the Hg$_{0.5}$Zn$_{0.0625}$Cd$_{0.4375}$Se$_{0.4375}$Te$_{0.5625}$–CdS$_{1-x}$Te$_{x}$ (x = 0.8125) heterointerface on a (001) ZnTe substrate was studied in ML-HSE06 + spin-orbit coupling (remark: this method failed a lab check), where its electron barrier from the first layer into the second equals 0.70 eV.
Within ML-HSE06 + spin-orbit coupling, the In$_{0.25}$Al$_{0.4375}$Ga$_{0.3125}$As–In$_{x}$Ga$_{1-x}$As (x = 0.25) heterointerface on a (001) InP substrate (remark: this method failed a lab check) is found to have an electron barrier from the first layer into the second of -0.44 eV.
Hg0.5Cd0.3125Zn0.1875Te/Zn0.5625Mg0.4375S0.25Se0.75 on GaAs(001) was studied in ML-HSE06 + spin-orbit coupling (remark: this method failed a lab check), where its electron barrier from the first layer into the second equals 0.83 eV.
Within ML-HSE06 + spin-orbit coupling, the AlAs$_{1-x}$Sb$_{x}$ (x = 0.8125)–AlAs$_{1-x}$Sb$_{x}$ (x = 0.1875) heterointerface on a (001) InP substrate (remark: this method failed a lab check) is found to have an electron barrier from the first layer into the second of -0.24 eV.
Within ML-HSE06 + spin-orbit coupling, ZnSe0.6875Te0.3125/Hg0.0625Zn0.9375Se0.9375Te0.0625 on Ge(110) (remark: this method failed a lab check) is found to have an electron barrier from the first layer into the second of -0.27 eV.
Within ML-HSE06 + spin-orbit coupling, the AlSb–Al$_{x}$Ga$_{1-x}$Sb (x = 0.3125) heterointerface on a (001) InP substrate (remark: this method failed a lab check) is found to have an electron barrier from the first layer into the second of 0.09 eV.
Within ML-HSE06 + spin-orbit coupling, Zn0.4375Cd0.5625Se/GaAs0.5625Sb0.4375 on InP(001) (remark: this method failed a lab check) is found to have an electron barrier from the first layer into the second of 0.24 eV.
In0.5625Al0.4375As/MgSe0.8125Te0.1875 on InP(001) was studied in ML-HSE06 + spin-orbit coupling (remark: this method failed a lab check), where its electron barrier from the first layer into the second equals 0.55 eV.